compound & space group & functional & remark & result \\
\hline
PbSnO3/BaTiO3 on KNbO3(001) & - & an ML model of a dielectric-dependent hybrid + SOC & this method failed a lab check & conduction band lineup (second layer measured from the first layer) -0.22 eV \\
PtZrTiO₆ & P4₂nm & ML-r2SCAN+U and HSE06 & - & ε_s 27.1 \\